# Surrogate-model predictions for real and hypothetical materials

When Pd<sub>13</sub>Cd<sub>2</sub>Th<sub>3</sub>DyLa (#164) is calculated with ML-r²SCAN, quasi-harmonic to first order, the α<sub>V</sub>/3 at 300 K (r2SCAN) is 12.4 10⁻⁶/K.

We ran ML-r²SCAN+rVV10, quasi-harmonic to first order on Tl<sub>3</sub>Y<sub>2</sub>S<sub>3</sub>Br<sub>4</sub>Cl<sub>5</sub> (#4) and found that its α<sub>V</sub>/3 at 300 K (r2SCAN) is 26.9 10⁻⁶/K.